Crystal & Symmetry & Case & Functional & Remark & Result \\
\hline
film of tetragonal GeO$_2$ (100) on TlSbTe$_2$ (10$\bar{1}$4) & - & - & ML-r²SCAN+rVV10 & this method failed a lab check & work of separation 0.4 J/m² \\
Zn2Sn2As3P & C2 & Ga on P's site, in the growth that favours it most & ML-r²SCAN with HSE06 band edges & further charges may be stable & formation energy with Fermi level in mid gap 1.5 eV \\